Predictions of a model fitted to DFT for materials that may not exist (not first-principles results):

orthorhombic C5H9N2O8Y(1 1 1) slab (C2221) | ML-r2SCAN+rVV10 | ionization energy: 6.62 eV